Machine-learning estimates, not calculations

| compound | method | remark | work of separation [J m⁻²] |
|---|---|---|---|
| NiAs (10-11) (P6_3/mmc)/InSe (0001) (P6_3/mmc) | ML-predicted r2SCAN+rVV10 | this method failed a lab check: work of separation | 0.67 |
| BaTiO3 (11-20) (R3m)/Sr2NI (0001) (R-3m) | ML-predicted r2SCAN+rVV10 | - | 0.27 |
| Cu (110) (Fm-3m)/Ti2AlN (0001) (P6_3/mmc) | ML-predicted r2SCAN+rVV10 | - | 4.21 |
| Zr2Si (101) (I4/mcm)/Ta (100) (Im-3m) | ML-predicted r2SCAN+rVV10 | - | 4.01 |
| Pm-3m LaMg(110) on P63/mmc Zn(0001) | ML-predicted r2SCAN+rVV10 | - | 1.87 |
| Ti5Te4 (100) (I4/m)/ThNi2 (10-10) (P6/mmm) | ML-predicted r2SCAN+rVV10 | - | 2.05 |
| Pnma ZrGe(001) on Pm-3m ScPt(111) | ML-predicted r2SCAN+rVV10 | - | 2.52 |
| NbN (100) (Fm-3m)/Na2PtO2 (011) (Immm) | ML-predicted r2SCAN+rVV10 | this method failed a lab check: work of separation | 0.8 |
| MgPd (111) (Pm-3m)/Ni2In3 (01-11) (P-3m1) | ML-predicted r2SCAN+rVV10 | - | 2.41 |
| Cu3Au (100) (Pm-3m)/Ta2AlC (0001) (P6_3/mmc) | ML-predicted r2SCAN+rVV10 | - | 4.85 |
| C2/c GdNbO4(010) on R-3c Al2O3(11-23) | ML-predicted r2SCAN+rVV10 | - | 1.39 |
| Fm-3m Ag(100) on I4/mcm TlInTe2(110) | ML-predicted r2SCAN+rVV10 | this method failed a lab check: work of separation | 1.14 |
| R-3c NdAlO3(01-12) on F-43m BeTe(110) | ML-predicted r2SCAN+rVV10 | - | 0.76 |
| NdS (100) (Fm-3m)/Au (111) (Fm-3m) | ML-predicted r2SCAN+rVV10 | - | 1.75 |
| R-3 CaSnF6(01-12) on P42/mnm GeO2(110) | ML-predicted r2SCAN+rVV10 | - | 0.68 |
| Pd(111) on Na2O(111) (antifluorite structure) | ML-predicted r2SCAN+rVV10 | this method failed a lab check: a work of adhesion's change between two substrates | 0.75 |
| NbSe2 (0001) (P6_3/mmc)/Mg2Sn (111) (Fm-3m) | ML-predicted r2SCAN+rVV10 | this method failed a lab check: work of separation | 0.96 |
| P63/mmc Zr(10-10) on I4/mcm BaTe2(112) | ML-predicted r2SCAN+rVV10 | this method failed a lab check: work of separation | 2.05 |
| Ni3Se2 (10-11) (R32)/NbAu2 (11-20) (P6/mmm) | ML-predicted r2SCAN+rVV10 | - | 2.13 |
| Re (0001) in contact with Ni2Si (101) | ML-predicted r2SCAN+rVV10 | this method has passed no lab check, and failed one on pairs that react | 4.61 |
| MgAg (100) (Pm-3m)/CoPt (100) (P4/mmm) | ML-predicted r2SCAN+rVV10 | - | 3.39 |
| Cmcm BaPd(010) on P4/mmm MnPt(001) | ML-predicted r2SCAN+rVV10 | - | 1.8 |
| Pa (110) (I4/mmm)/MnPt (110) (P4/mmm) | ML-predicted r2SCAN+rVV10 | - | 4.16 |
| V (110) in contact with Si-terminated W5Si3 (110) | ML-predicted r2SCAN+rVV10 | this method has passed no lab check, and failed one on pairs that react | 4.77 |